Estimates, from a fitted model

For each compound: ML-estimated band gap [eV]; ML-estimated Debye temperature θ_D [K]; ML-estimated formation enthalpy [eV atom⁻¹]
Al1.02In1.96Ga0.9384Si0.0816P4 | 2.20, 368, -0.48
Bi0.05O2Y0.95 | 2.54, 480, -3.33
KAlZnF6 | 9.00, 411, -3.35
NaGaTe0.3Se1.7 | 2.39, 194, -0.97
Ba2Sr6Y3Nb5O25 | 4.02, 450, -3.36
NaGeEu3O7 | 3.34, 379, -2.95
GaV2BiO8 | 2.36, 374, -2.10
Li0.25Rb0.75BH4 | 6.97, 281, -0.38
K4TeO5 | 3.34, 339, -1.74
EuCuBi2S4 | 1.09, 203, -0.88
In0.8Ga0.2P | 1.62, 323, -0.38
KCuS | 2.06, 262, -0.88
ZnCd0.09Hg2.91Se2Cl4 | 2.25, 141, -0.81
KMg4As3O12 | 5.24, 519, -2.34
Zn0.91Hg0.09O | 2.59, 372, -1.66
AlAgGeTe4 | 0.95, 185, -0.29
Ni3W2MoO10 | 1.99, 427, -1.81
RbBa2SnS4Br | 3.00, 196, -1.75
Na0.02AlAg0.98O2 | 3.31, 461, -2.23
AsSb0.01P0.99 | 0.41, 262, -0.02
RbNiI3 | 1.48, 121, -0.86
Zn1.92Cd1.08P2 | 1.06, 282, -0.30
LaAlH6 | 3.19, 493, -0.34
BaTeF | 1.51, 208, -2.76